Estimates, from a fitted model

Columns: ML-estimated refractive index n; ML-estimated enthalpy of formation [eV per atom]; ML-estimated temperature of fusion [K]; ML-estimated volume per atom [Å^3]
F14Mg3Mn4: 1.42, -3.36, 1316, 12.27
B$_{0.82}$C$_{0.18}$N$_{0.67}$: 2.14, -1.13, 1960, 6.60
Mn2B2H8S3O12: 1.61, -1.52, 702, 9.75
BeAlSi0.3C0.7O5H: 1.62, -2.52, 1247, 8.91
HgIn$_2$O$_4$: 2.18, -1.51, 1652, 13.67
Nb$_2$MgYbO$_8$: 2.04, -3.22, 2050, 11.73
NbV3O7: 2.52, -2.68, 1995, 10.54
Tb$_{0.02}$CdIn$_{1.98}$S$_4$: 2.55, -0.80, 1402, 22.7
Pb$_4$Mn$_2$CoS$_9$: 3.28, -0.58, 1050, 22.7
Al$_2$K$_3$Na$_3$F$_{12}$: 1.35, -3.47, 1142, 13.61